| Compound | Space group | Case | Theory | Remark | Result |
|---|---|---|---|---|---|
| Sc₄C₃ (110)/Ba₂OTe (001) stack | - | - | ML-r2SCAN+rVV10 | this method failed a lab check | work of separation (WoS) 0.86 J m-2 |
| junction between In₀.₅Al₀.₅As₀.₃₇₅Sb₀.₆₂₅ and AlGaSb (Al content 87.5%), (001) orientation, at the in-plane lattice constant of ZnTe | - | - | ML-HSE06+SOC | this method failed a lab check | CBM of Al₀.₈₇₅Ga₀.₁₂₅Sb relative to In₀.₅Al₀.₅As₀.₃₇₅Sb₀.₆₂₅ 0.38 eV |
| Sr₄La₆Mn₄Al₂Ga₃Cu₆ | P3 | - | ML-r²SCAN | without LO-TO splitting | highest Γ-point phonon frequency 246 cm⁻¹ |
| Mg(0001) on ZnGa2O4(001) (spinel structure) | - | - | ML-r2SCAN+rVV10 with HSE06 band edges | - | Schottky barrier to the conduction band 0.05 eV |
| Pt₃Sn (111) coating on SrHfO₃ (001) | - | - | ML-r2SCAN+rVV10 | this method failed a lab check | interfacial cleavage energy 1.23 J m-2 |
| amorphous Se72La28 oxide | - | - | ML-r²SCAN | a learned potential made the glass | form. energy -2.04 eV atom⁻¹ |
| junction between ZnTe and In₀.₄₃₇₅Al₀.₅₆₂₅As₀.₂₅P₀.₇₅, (001) orientation, at the in-plane lattice constant of InP | - | - | ML-HSE06+SOC | this method failed a lab check | CBM of In₀.₄₃₇₅Al₀.₅₆₂₅As₀.₂₅P₀.₇₅ relative to ZnTe -0.71 eV |
| crystalline Ru₃Cr/HfO₂ stack | - | - | ML-r²SCAN | a learned potential made the glass | unrelaxed W_sep 2.00 J m-2 |
| TiMg₃O₅ | P4mm | - | ML-r²SCAN | - | bulk modulus B 160 GPa |
| Rb₄HgS₃ | Cc | temperature: 300 | ML-r2SCAN+rVV10 | - | directionally averaged lattice thermal conductivity κ_l at 300 K for a monoisotopic composition (Peierls–Boltzmann equation, r2SCAN) 0.41 W m⁻¹ K⁻¹ |
| Sn₄As₁₉Te₆₁Se₁₆ glass | - | - | ML-r2SCAN+rVV10 | a learned potential made the glass | energy of formation from the elements 0.07 eV atom⁻¹ |
| H₁₂C₁₁N₃O₃ | P1̄ | hydrogen on the nitrogen site | ML-HSE | further charges may be stable | (1+/0) thermodynamic transition level above the valence band edge 0.44 eV |
| BaLa₂FeNi₂H₁₄ | P4̄m2 | - | ML-HSE | - | electronic dielectric constant 5.62 |
| Ba₅Ag₂Bi | I4/mcm | - | ML-r²SCAN | - | bulk modulus B 19.4 GPa |
| ScNbO₄ | P2/c | scandium interstitial | ML-HSE | further charges may be stable | (0/1-) thermodynamic transition level above the valence band edge 4.63 eV |
| LiNi₃O₆ | C2/m | - | ML-PBE0 | - | static k value 11.4 |
| KSrLa₂CrTc₃O₁₂ | R3 | - | ML-r²SCAN | - | E_f -2.53 eV atom⁻¹ |
| ZrRh₂Te₄ (001) surface | C2/m | - | ML-r²SCAN | - | surface energy γ 0.31 J m-2 |
| amorphous Sb35Ge34Zn31 oxide | - | - | ML-r2SCAN+rVV10 | a learned potential made the glass | tensile modulus 79 GPa |
| FeO(ClO₄) | P2/c | - | ML-r2SCAN+U | - | bulk modulus B 21.7 GPa |
| ZnInPTe (112̄0) surface | R3m | - | ML-r²SCAN | - | valence band maximum below the vacuum level 5.39 eV |
| YCoGe | I41md | - | ML-r2SCAN+rVV10 | - | bulk modulus B 97 GPa |
| BeWN2 | P63/mmc | - | ML-r²SCAN | - | directionally averaged lattice thermal conductivity κ_l at 300 K for a monoisotopic composition (Peierls–Boltzmann equation, r2SCAN) 42 W m⁻¹ K⁻¹ |
| Sn₂O(CCl₂) | Pccn | (001) surface, from the bulk band edges | ML-HSE | - | valence band maximum below the vacuum level 6.46 eV |
| Nb₆Ru₇Be (011̄2) surface | R3̄ | - | ML-r²SCAN | - | surface energy γ 2.69 J m-2 |
| amorphous Ni0.7N0.3O1.45 on GaN | - | - | ML-r2SCAN with hybrid band edges | a learned potential made the glass; this method failed a lab check | CBM of Ni₀.₇N₀.₃O₁.₄₅ relative to GaN 1.59 eV |
| Ti₃N₄ | Pnma | neutral titanium monovacancy, Ti-rich regime | ML-r²SCAN | - | ΔE_f 7.51 eV |
| Nb₇P₄ | C2/m | - | ML-GGA-PBEsol | - | ρ(300 K) 96 micro-ohm cm |
| Y₄CNS₂ | P3̄m1 | - | ML-r²SCAN | - | ω_p 3.28 eV |
| ZnIn₂S₄ | I4̄2m | - | ML-HSE | - | electronic dielectric constant 5.34 |
| Pd₃Sb₂S₂ (110) surface | I2₁3 | - | ML-r2SCAN+rVV10 | - | surface energy γ 0.81 J m-2 |
| 1L MoSSe (S side down)/Pb (110) | - | - | ML-r2SCAN+rVV10 with HSE06 band edges | this method failed a lab check | Schottky barrier to the conduction band 0.22 eV |